Machine-learning estimates, not calculations

At the ML-r²SCAN+rVV10 level, BaWO4 (001) [I41/a]/KZnF3 (100) [Pm-3m] shows an ideal work of separation of 0.95 J/m^2. According to ML-r²SCAN+rVV10, Pd2Si (0001) [P-62m]/InGaN2 (010) [Pmc21] [wurtzite (10-10)] (remark: this method failed a lab check: work of separation) has an ideal work of separation of 2.71 J/m^2. According to ML-r²SCAN+rVV10, SrF2 (111) [Fm-3m]/Sb2Te3 (0001) [R-3m] has an ideal work of separation of 0.28 J/m^2. According to ML-r²SCAN+rVV10, Ta2C (0001) [P-3m1]/ScB12 (111) [Fm-3m] has an ideal work of separation of 8.16 J/m^2. According to ML-r²SCAN+rVV10, MoO2 (100) [P21/c]/Zr (10-10) [P63/mmc] has an ideal work of separation of 3.69 J/m^2. At the ML-r²SCAN+rVV10 level, I4/mcm Co2B(110) on Pnma MoGe2(001) shows an ideal work of separation of 4.15 J/m^2. At the ML-r²SCAN+rVV10 level, CrO2 (101) [P42/mnm]/In (001) [I4/mmm] shows an ideal work of separation of 1.5 J/m^2. At the ML-r²SCAN+rVV10 level, CuZn(110) on W2C(101) (ζ-Fe2N structure) (remark: this method has passed no lab check, and failed one on pairs that react) shows an ideal work of separation of 3.05 J/m^2. At the ML-r²SCAN+rVV10 level, V2AlC (0001) [P63/mmc]/AlInN2 (010) [Pmc21] [wurtzite (10-10)] (remark: this method failed a lab check: work of separation) shows an ideal work of separation of 3.3 J/m^2. At the ML-r²SCAN+rVV10 level, TlBiS2 (0001) [R-3m]/K2S (110) [Fm-3m] shows an ideal work of separation of 0.4 J/m^2. According to ML-r²SCAN+rVV10, Ti3Al (0001) [P63/mmc]/Ni (111) [Fm-3m] has an ideal work of separation of 5.07 J/m^2. At the ML-r²SCAN+rVV10 level, P-3m1 La2O3(01-11) on R-3 ZnSnF6(01-12) shows an ideal work of separation of 0.9 J/m^2. At the ML-r²SCAN+rVV10 level, Ta3AlC2 (0001) [P63/mmc]/BeAl2O4 (100) [Pnma] (remark: this method failed a lab check: work of separation) shows an ideal work of separation of 2.37 J/m^2. At the ML-r²SCAN+rVV10 level, Ir(001) on TaN-ended TaN(0001) (ε-TaN structure) (remark: this method has passed no lab check, and failed one on pairs that react) shows an ideal work of separation of 3.21 J/m^2. At the ML-r²SCAN+rVV10 level, SrPd5 (11-21) [P6/mmm]/MgGeAs2 (110) [I-42d] (remark: this method failed a lab check: work of separation) shows an ideal work of separation of 2.18 J/m^2. According to ML-r²SCAN+rVV10, P6/mmm YSi2(10-11) on Cmc21 Bi2SiO5(110) (remark: this method failed a lab check: work of separation) has an ideal work of separation of 1.29 J/m^2. According to ML-r²SCAN+rVV10, Ta (100) [Im-3m]/TmOI (001) [P4/nmm] (remark: this method failed a lab check: work of separation) has an ideal work of separation of 0.78 J/m^2. At the ML-r²SCAN+rVV10 level, AuZn (110) [Pm-3m]/TbPO4 (100) [I41/amd] (remark: this method failed a lab check: work of separation) shows an ideal work of separation of 0.71 J/m^2. At the ML-r²SCAN+rVV10 level, Rh (111) [Fm-3m]/Ni (111) [Fm-3m] shows an ideal work of separation of 4.51 J/m^2. According to ML-r²SCAN+rVV10, R-3 Mo3Te4(10-11) on P63/mmc Os(10-11) has an ideal work of separation of 2.23 J/m^2. At the ML-r²SCAN+rVV10 level, I-42m V3S(100) on Im-3m W(100) shows an ideal work of separation of 5.56 J/m^2. According to ML-r²SCAN+rVV10, YPt3 (110) [Pm-3m]/CaO (100) [Fm-3m] (remark: this method failed a lab check: work of separation) has an ideal work of separation of 1.43 J/m^2. At the ML-r²SCAN+rVV10 level, Co (0001)/Ta3N5 (110) (remark: this method failed its lab check) shows an ideal work of separation of 2.23 J/m^2. At the ML-r²SCAN+rVV10 level, I4/mmm TiGa3(101) on P-3m1 Sb2Te(0001) shows an ideal work of separation of 1.06 J/m^2.